# Values estimated by a neural network for possibly hypothetical materials (not first-principles results)

crystal & space group & case & method & remark & result \\
\hline
SnGeO4 & Cmmm & Al on Sn's site, in the growth that favours it most & ML-r2SCAN with HSE06 band edges & further charges may be stable & formation energy (E_F = E_g/2) 1.0 eV \\
CuZn(110) on top of RuO2(100) & - & - & ML-r2SCAN+rVV10 & this method failed a lab check & interfacial work of separation 2.0 J m-2 \\
Zn(0001) on top of Sb2O3(100) & - & - & ML-r2SCAN+rVV10 & this method failed a lab check & interfacial work of separation 0.3 J m-2 \\
Ni6InGa5 & P6/mmm & (0001) surface & ML-r²SCAN & - & adsorption energy of OOH calculated with the r²SCAN functional 3.1 eV \\
amorphous Sc35Si31Sr22La12 oxide & - & - & an ML model of a learned potential & - & mass density ρ_m 3.9 g/cc \\
Ti5Si2S2 & Cmce, orthorhombic & - & ML-r²SCAN & - & formation enthalpy -1.1 eV per atom \\
a-As1Ge25Te74 & - & - & ML-r2SCAN+rVV10 & a learned potential made the glass & modulus of elasticity in tension 20 GPa \\
HfSn3Se8 & R-3m, rhombohedral & - & ML-r2SCAN+rVV10 & - & valence-band hole effective mass 0.7 m_e \\
Hf3CdN & Cmcm & (131) surface & ML-r²SCAN & - & surface formation energy 1.9 J m-2 \\
amorphous SiO2/HfO2 interface modified by an oxide layer of 75 at.% Zr and 25 at.% Sm on a cation basis & - & - & ML-r²SCAN & a learned potential made the glass; this method failed a lab check; the HfO2 is largely crystalline & gate threshold voltage shift -0.19 V \\
La2Ti2SiO9 & C2/m, monoclinic & - & ML-r2SCAN and HSE06 & - & static k value 32 \\
ScNi2Ga/InAlP2(110) metal-semiconductor junction & - & - & ML-r²SCAN & - & interfacial energy -0.1 J m-2 \\
Au5SnSi & P4/mmm, tetragonal & - & ML-PBEsol + spin-orbit coupling & - & electrical resistivity at 300 K 18 μΩ cm \\
Ti3Co5B4Mo2 & C2/m, monoclinic & - & ML-r2SCAN, from the Fermi surface & - & average plasma frequency ω_p 2.3 eV \\
Ba2SrIn2P4 & I-42m, tetragonal & - & ML-r2SCAN and r2SCAN+rVV10 & - & static k value 20 \\
I4/mcm Fe2B(101)/F-43m TiPtGe(110) & - & - & ML-r2SCAN+rVV10 & this method failed a lab check & interfacial work of separation 3.5 J m-2 \\